A fitted model's guesses

When AgInSnSe<sub>4</sub> (I-4, No. 82) is calculated with ML-r2SCAN+rVV10, the estimated energy band gap is 1.10 eV. We ran ML-r2SCAN+rVV10 on NaSr<sub>2</sub>AcS<sub>4</sub> (P2/m, No. 10) and found that its estimated energy band gap is 2.65 eV. When Fr<sub>2</sub>BaNb<sub>2</sub>O<sub>7</sub> (C2/m, No. 12) is calculated with ML-r²SCAN, the estimated energy band gap is 2.39 eV. When TiW2Ir (Ama2) is calculated with ML-r²SCAN, the estimated energy band gap is 0.00 eV.